Surrogate-model predictions for real and hypothetical materials:

Y2CrBiC (P4/mmm) / ML-DFT-r2SCAN / unscreened plasma energy of the conduction electrons 2.79 eV
As2SeS2 (P21/c), N on Se's site, in the growth that favours it most / ML-r2SCAN+rVV10 with HSE06 band edges (remark: further charges may be stable) / formation energy E_f of the defect with charge +1 for a Fermi level at the top of the valence band 3.07 eV
Zr4Rh2Cu (Im-3m) / ML-DFT-r2SCAN / 450 nm reflectance 40.9 %
LiMgSn9As13 (C2), absolute temperature 300 K / ML-DFT-r2SCAN / lattice thermal diffusivity αL 4.2 mm²/s
BaCaMg4Be4Te10 (P-1) / ML-r2SCAN+rVV10 / heat capacity per unit mass at constant volume and 298 K 0.286 kJ/(kg K)
InN2 (C2/m) / ML-DFT-r2SCAN / density ρ 5.95 g cm⁻³
Y2Zn6Sb9Pb3 (P-3m1) / ML-DFT-r2SCAN / imaginary part of the dielectric constant due to interband transitions at 2 eV 18.3
LaY14Sc (Cmmm) / ML-DFT-r2SCAN / imaginary part of the dielectric constant due to interband transitions at 2 eV 14.8
BaAl4S7 (Pmn2_1) / ML-DFT-r2SCAN / infrared intensity IIR of the strongest IR-active phonon 801 km/mol
SrLaTaVO6 (Pc) / ML-r2SCAN+U / electron effective mass mn* (density of states) 3.7 m₀
K2CoTe3O12 (R-3m) / ML-DFT-r2SCAN / cohesive energy with SOC 3.85 eV/atom
Ra9Sn3O2 (P-3m1) / ML-DFT-r2SCAN / net spin moment 0.000 μB per atom
Y2MgNi4Ge3 (P-4m2) / ML-DFT-r2SCAN / shear wave velocity 2.59 km s⁻¹
R-3m Sr3P2O8(0001)/P4_2/mnm ZnF2(101) stack / ML-r2SCAN+rVV10 / interface dipole potential step ΔV -0.91 eV
Mg(0001) on cubic perovskite-type SrMoO3(110) / ML-r2SCAN+rVV10 (remark: this method failed a lab check) / Young's contact angle 6 °
Sc6Co2Zn (Immm) / ML-DFT-r2SCAN / crystal binding energy relative to isolated atoms 4.09 eV/atom